Properties predicted by machine learning for known or invented materials (not simulated directly)

Task: estimate the ML-r²SCAN result for Al4 O8 Ti1 (C2/m).
Answer: r2SCAN electronic dielectric constant 3.53

Task: estimate the ML-HSE06 + spin-orbit coupling result for the interface of GaAs1−xSbx (x = 0.5625) with AlAs1−xSbx (x = 0.5625) grown on Zn0.52Cd0.48Se(110) (remark: this method failed a lab check).
Answer: barrier height for holes going from GaAs0.4375Sb0.5625 to AlAs0.4375Sb0.5625 0.43 eV

Q: What does ML-HSE06 give for K3Ag2MnCl9 (P4mm)?
A: The estimated band gap is 0.00 eV.

Task: estimate the ML-r2SCAN with HSE06's shift result for Ge12As43Te45 glass (remark: a learned potential made the glass; this method failed a lab check).
Answer: estimated Tauc bandgap E_g 0.71 eV

Q: What does an ML model of the study of adsorption in HSE06 (starting from r2SCAN's structures) give for the (110) surface of CrN (Fm-3m)?
A: The DFT-HSE06 adsorption energy of atomic nitrogen is 0.11 eV.

Task: estimate the ML-r²SCAN result for a V_Bi (q = 0) center in As7 Bi1 In8 (F-43m) (Bi-rich).
Answer: formation energy E_f 1.83 eV

Task: estimate the ML-HSE06 result for a (31-2) slab of Mg1 O4 Y2 (C2/m) (from the bulk band edges).
Answer: VBM depth below vacuum 6.42 eV

Q: What does ML-r²SCAN give for CrSi5Ir4 (Pm)?
A: The enthalpy of formation is -0.60 eV per atom.

Q: What does ML-r2SCAN+rVV10 give for amorphous Ge31Ga16Te46In7 (remark: a learned potential made the glass)?
A: The mass density ρ_m is 5.50 g/cc.

Task: estimate the ML-r2SCAN+rVV10 result for (ZrO2)0.496(La2O3)0.233(Nb2O5)0.165(Y2O3)0.105 glass (remark: a learned potential made the glass).
Answer: per-atom formation energy -3.56 eV per atom

Q: What does ML-DD-RSH-CAM give for Pd on Sn's site in Sn2Se3S (P-1) (remark: further charges may be stable)?
A: The acceptor ionization energy (0/−1) is 1.18 eV.

Q: What does ML-r2SCAN+rVV10 give for tetragonal TiAlN2(110) [rock salt (100)] on top of trigonal CaO2H2(0001), lattice match 2 (remark: this method failed a lab check)?
A: The work of separation is 0.79 J/m2.

Q: What does ML-r2SCAN+rVV10 give for (TiO2)0.79(MgO)0.21 glass (remark: a learned potential made the glass)?
A: The per-atom formation energy is -3.26 eV per atom.

Task: estimate the ML-r2SCAN+rVV10 result for ordered Cs0.8Rb1.2Mg0.4Hg0.6Te2 (P2/c).
Answer: electron band mass 0.45 m₀

Q: What does an ML model of a dielectric-dependent hybrid + spin-orbit coupling give for K0.5Ag0.5TaO3/SrZrO3 on NdGaO3(001) (remark: this method failed a lab check)?
A: The barrier height for holes going from K0.5Ag0.5TaO3 to SrZrO3 is 0.68 eV.

Task: estimate the ML-r2SCAN+rVV10 result for cubic InP(110) on top of orthorhombic PbCl2(001) (remark: this method failed a lab check).
Answer: work of separation 0.48 J/m2

Q: What does ML-r²SCAN give for Ca1 N2 Sn1 (R-3m)?
A: The bulk modulus is 158 GPa.

Task: estimate the ML-r2SCAN+rVV10 with HSE06 band edges result for P4/nbm BaAl2Te4(100) on P63mc PbI2(0001) [4H polytype].
Answer: barrier height for holes going from BaAl2Te4 to PbI2 0.87 eV

Q: What does ML-r2SCAN+U give for Mn2 O4 Ru1 (I-42d)?
A: The estimated band gap is 0.43 eV.

Q: What does ML-r2SCAN+rVV10 give for As4 Li3 Na6 Sb2 Tl3 (C222)?
A: The enthalpy of formation is -0.48 eV per atom.

Q: What does ML-r2SCAN with hybrid band edges give for Zr0.7Y0.3O1.85 deposited on ML MoSe2 (remark: a learned potential made the glass; this method failed a lab check)?
A: The barrier height for electrons going from MoSe2 to Zr0.7Y0.3O1.85 is 2.03 eV.

Q: What does ML-r2SCAN with hybrid band edges give for Hf0.6Zn0.4O0.97N0.42 deposited on GaN (remark: a learned potential made the glass; this method failed a lab check)?
A: The barrier height for electrons going from GaN to Hf0.6Zn0.4O0.97N0.42 is 0.83 eV.

Task: estimate the ML-r2SCAN+rVV10 result for (Ta2O5)0.399(HfO2)0.601 glass (remark: a learned potential made the glass).
Answer: Young's modulus 112 GPa

Task: estimate the ML-r2SCAN+rVV10 with HSE06 band edges result for a La_Ba center in B2 Ba1 Se4 (Cc) (remark: further charges may be stable).
Answer: transition level ε(+1/0) measured from the VBM 2.19 eV